ML-r²SCAN with HSE06's shift predicts that amorphous Al2O3–B2O3 (83 mol% Al2O3, 17 mol% B2O3) (remark: a learned potential made the glass; this method failed a lab check) has an estimated Tauc optical gap of 5.9 eV.
ML-HSE06 predicts that Bi7Ti4TaO21 (C2, no. 5) has an estimated band gap of 3.7 eV.
ML-r2SCAN predicts that a neutral Se vacancy defect in Li2ZnGeSeS3 (Cm, no. 8) (at the Se-rich extreme) has an E_f of 2.3 eV.
ML-r2SCAN predicts that a neutral O vacancy defect in Ba10Ru2O13 (Cmmm, no. 65) (at the O-rich extreme) has an E_f of 4.4 eV.
ML-r2SCAN predicts that amorphous Ir69Y17Fe14 (at.%) (remark: a learned potential made the glass) has a density ρ of 13.9 g/cm³.
ML-r²SCAN+rVV10 predicts that cubic CdS(100) on top of BaMgF4(010) (remark: this method failed a lab check) has an ideal work of separation of 0.5 J m-2.
ML-r2SCAN gives Mo2Sb(100) (I41/amd, no. 141) a DFT-r2SCAN adsorption energy of atomic carbon of 2.0 eV.
ML-r2SCAN predicts that BaSr2MnGe2As3 (Cm, no. 8) has an estimated band gap of 0.0 eV.
ML-r²SCAN+rVV10 predicts that amorphous (SnO2)0.73(TiO2)0.2(ZnO)0.07 (remark: a learned potential made the glass) has a Young's modulus of 126 GPa.
ML-r2SCAN gives the (0001) face of tantalum carbide (TaC) (P-6m2, no. 187) a surface energy σ of 3.1 J m-2.
ML-RPBE predicts that Ca3LaHf4NiN8(11-20) (R-3, no. 148) has a H adsorption energy (RPBE) of -0.7 eV.
ML-r2SCAN predicts that TiAlFe9GeB3 (P63/mmc, no. 194) has a bulk modulus B0 of 171 GPa.
ML-r2SCAN gives IrRh4Mn2Ge (P4/mmm, no. 123) a bulk modulus B0 of 224 GPa.
ML-PBE0 gives RbYTi2O6 (R-3, no. 148) a static dielectric constant κ of 17.
ML-r2SCAN gives La6Fe3Pd (R-3m) a bulk modulus B0 of 33 GPa.
ML-r2SCAN gives WIr3 on InAlAs2(001) a specific interfacial energy of 1.3 J m-2.
ML-r²SCAN+rVV10 gives V(110) on a TaSi2(11−21) substrate (remark: this method failed a lab check) an ideal work of separation of 4.7 J m-2.
ML-r²SCAN+rVV10 predicts that amorphous Si0.48La0.43B0.09O0.852N0.592 (remark: a learned potential made the glass) has a Young's modulus of 91 GPa.
ML-r²SCAN+rVV10 gives FrAsCl6(110) (C2/c, no. 15) an ionisation energy of 7.2 eV.
ML-r²SCAN+rVV10 gives the (1-10) surface of Mo2Te3 (P-1) a vacuum work function of 4.7 eV.
ML-r2SCAN gives amorphous Ge23Si77 (at.%) (remark: a learned potential made the glass) a dielectric constant κ (static) of 16.
ML-HSE06 + spin-orbit coupling gives the junction between Si0.90625Ge0.0625Sn0.03125 and GeSn (Sn fraction 0.125), strained to GaAs (001) (remark: this method failed a lab check) a conduction band discontinuity ΔEc (positive if higher in Ge0.875Sn0.125) of 0.5 eV.
ML-r²SCAN with HSE06 band edges predicts that the Nb self-interstitial in Nb2Se5 (C2/m, no. 12) (growth conditions giving the lowest defect formation energy) (remark: further charges may be stable) has a formation energy (EF = Eg/2) of 1.6 eV.
ML-r²SCAN+rVV10 predicts that Fm-3m Xe(100) on Pnma CaSnO3(010) (remark: this method failed a lab check) has an ideal work of separation of 0.2 J m-2.